# A fitted model's guesses (not calculations)

ML-DFT-r2SCAN run on CrGeWO₆ (P-31c) (remark: without LO-TO splitting) finished: highest optical phonon frequency at Γ = 804 1/cm
ML-DFT-HSE06 run on LuAgCs₂F₆ (I4/m) (remark: without LO-TO splitting) finished: highest optical phonon frequency at Γ = 493 1/cm
ML-r²SCAN+rVV10 run on AgCuPSe4 (I-4) (remark: without LO-TO splitting) finished: highest optical phonon frequency at Γ = 409 1/cm
ML-DFT-r2SCAN run on Th3P4-type Th₃Sb₄ (remark: without LO-TO splitting) finished: highest optical phonon frequency at Γ = 149 1/cm
ML-DFT-r2SCAN run on Pb₃SnBa₁₆O₂₄ (R-3c) (remark: without LO-TO splitting) finished: highest optical phonon frequency at Γ = 539 1/cm
ML-DFT-r2SCAN run on InZn₄Ba₅ (P4/mmm) (remark: without LO-TO splitting) finished: highest optical phonon frequency at Γ = 138 1/cm
ML-DFT-r2SCAN run on Au₃HgFe₃AlI₄O₂₄ (P6₃mc) (remark: without LO-TO splitting) finished: highest optical phonon frequency at Γ = 818 1/cm
ML-r²SCAN+rVV10 run on NiN₂S₂ (C2) (remark: without LO-TO splitting) finished: highest optical phonon frequency at Γ = 2451 1/cm
ML-r²SCAN+rVV10 run on GaNb₅Si₃Te₃S₄ (P3m1) (remark: without LO-TO splitting) finished: highest optical phonon frequency at Γ = 472 1/cm
ML-r²SCAN+rVV10 run on La₂GeTe₄ (R-3m) (remark: without LO-TO splitting) finished: highest optical phonon frequency at Γ = 152 1/cm
ML-DFT-r2SCAN run on sulfate of potash magnesia (P4/mmm) (remark: without LO-TO splitting) finished: highest optical phonon frequency at Γ = 1261 1/cm
ML-DFT-r2SCAN run on gallium arsenate (P-42₁m) (remark: without LO-TO splitting) finished: highest optical phonon frequency at Γ = 842 1/cm
ML-DFT-r2SCAN run on Ta₂Mg₄CaSrO₁₁ (Pm) (remark: without LO-TO splitting) finished: highest optical phonon frequency at Γ = 809 1/cm
ML-DFT-r2SCAN run on CsP₄N₇ (Pnma) (remark: without LO-TO splitting) finished: highest optical phonon frequency at Γ = 1359 1/cm
ML-DFT-r2SCAN run on Cu₃Ba₃Sb₄ (I-43d) (remark: without LO-TO splitting) finished: highest optical phonon frequency at Γ = 164 1/cm
ML-r²SCAN+U run on ScNiAg₂Cl₇ (Imm2) (remark: without LO-TO splitting) finished: highest optical phonon frequency at Γ = 338 1/cm
ML-DFT-r2SCAN run on BeZrS3 (P21/m) (remark: without LO-TO splitting) finished: highest optical phonon frequency at Γ = 598 1/cm
ML-DFT-r2SCAN run on Zr₃MgCaC₂O₃ (R3m) (remark: without LO-TO splitting) finished: highest optical phonon frequency at Γ = 655 1/cm
ML-DFT-r2SCAN run on Na2La3Mg7H25 (I41/acd) (remark: without LO-TO splitting) finished: highest optical phonon frequency at Γ = 1509 1/cm
ML-r²SCAN+U run on Mn₂CaBa₄SO₁₂ (R3m) (remark: without LO-TO splitting) finished: highest optical phonon frequency at Γ = 929 1/cm
ML-DFT-r2SCAN run on La₅B₄N₉ (Pbcm) (remark: without LO-TO splitting) finished: highest optical phonon frequency at Γ = 1338 1/cm
ML-DFT-r2SCAN run on Y4Lu2Mg3Si3O18 (P21) (remark: without LO-TO splitting) finished: highest optical phonon frequency at Γ = 978 1/cm
ML-DFT-HSE06 run on Ga₃GdO₆ (P-1) (remark: without LO-TO splitting) finished: highest optical phonon frequency at Γ = 775 1/cm
ML-r²SCAN+rVV10 run on Zn₂Ag₂Ba₃P₄ (P-3m1) (remark: without LO-TO splitting) finished: highest optical phonon frequency at Γ = 275 1/cm